| Compound | Space group | Case | Method | Remark | Result |
|---|---|---|---|---|---|
| hydrohalite (NaCl·2H2O) | - | - | ML-r2SCAN+rVV10 | - | modulus of rigidity (G) 8.3 GPa |
| YIr/CdTe (110) interface | - | - | ML-r²SCAN | - | interfacial energy -0.26 J/m^2 |
| La2CuPdO6 (lanthanum copper palladium oxide) | C2/m | - | ML-r²SCAN | - | m_h* 2.50 m_0 |
| MnAl3Sn4 intermetallic | P-3m1 | (10-11) surface plane | ML-RPBE | - | RPBE-calculated hydrogen adsorption energy ΔE_H* 0.05 eV |
| Cs10Ca9C11I8Cl6 | Cmcm | - | ML-HSE | - | estimated energy gap 2.88 eV |
| ordered Sn0.3125Si0.6875 | P1 | point defect Zn_Sn | ML-DD-RSH-CAM | further charges may be stable | (0/−1) CTL above the VBM 0.03 eV |
| Ti3TaN2 (titanium tantalum nitride) | Cmcm | (041) surface plane | ML-r²SCAN | - | surface energy σ 2.56 J/m^2 |
| C8H9F8N4NiP | P4/nmm | - | ML-r2SCAN and r2SCAN+rVV10 | - | static dielectric constant κ 3.99 |
| ScTa2B2 (scandium tantalum boride) | P4/mbm | - | ML-r2SCAN, quasi-harmonic to first order | - | direction-averaged linear expansion coefficient α_L(300 K) computed with the r2SCAN functional 5.9 ppm/K |
| LuYO3 | C2 | - | ML-r²SCAN | - | static dielectric constant κ 12.9 |
| ordered CdSe0.2S0.8 | R3m | (11-20) surface plane | ML-r²SCAN | - | valence band maximum below the vacuum level 6.10 eV |
| V2Ni9Ga intermetallic | P4/mmm | (112) surface plane | ML-GGA-PBEsol | - | surface energy σ 2.37 J/m^2 |
| Tb16C4Br23 | C2/m | - | ML-r2SCAN+rVV10 | - | Drude plasma energy ħΩ_p 1.19 eV |
| Rb3AgO2F2 | Cmcm | (170) surface plane | ML-r2SCAN+rVV10 | - | surface energy σ 0.38 J/m^2 |
| I4/mcm CoSn2(101) on Fm-3m MgS(100) | - | - | ML-r2SCAN+rVV10 | this method failed a lab check | work of separation per unit area 0.42 J/m^2 |
| ZnTe (110)/CaCN2 (01-12) heterojunction | - | - | ML-r2SCAN+rVV10 with HSE06 band edges | - | valence band step from CaCN2 to ZnTe 1.33 eV |